orthorhombic MgCu2K3F9 (No. 47)
functional: ML-hybrid DFT (HSE06)
electronic contribution to the dielectric constant: 2.20

interface of Zn0.6875Hg0.3125Se with In0.75Al0.25As0.375P0.625 on a (001) InAs substrate
functional: ML-HSE06 + spin-orbit coupling
remark: this method failed a lab check
conduction band offset ΔE_c (positive if lower in Hg0.3125Zn0.6875Se): 0.40 eV

cubic Al5NaS8 (No. 216), (110)-oriented surface, from the bulk band edges
functional: ML-DFT (r2SCAN)
VBM depth below vacuum: 6.08 eV

tetragonal NbAgKCsS4 (No. 82)
functional: ML-hybrid DFT (HSE06)
predicted VBM–CBM gap: 2.70 eV